Mg3Sc2 (No. 139) by ML-r²SCAN -> bulk resistivity at room temperature 24.8 μΩ·cm
Sc9Y4Sb2Te3 (No. 194) by ML-PBEsol+SOC -> bulk resistivity at room temperature 114 μΩ·cm
Ni10SrSb6 (No. 62) by ML-r²SCAN -> bulk resistivity at room temperature 69 μΩ·cm
Ir5ScCsSi2 (No. 123) by ML-PBEsol -> bulk resistivity at room temperature 22.2 μΩ·cm
TlHgMn (No. 186) by ML-r²SCAN -> bulk resistivity at room temperature 48 μΩ·cm
In6Cu6Lu (No. 71) by ML-r²SCAN -> bulk resistivity at room temperature 11.1 μΩ·cm
Ga2PdHf6 (No. 189) by ML-PBEsol+SOC -> bulk resistivity at room temperature 64 μΩ·cm
DySc3CuTePd3 (No. 115) by ML-r²SCAN -> bulk resistivity at room temperature 35.0 μΩ·cm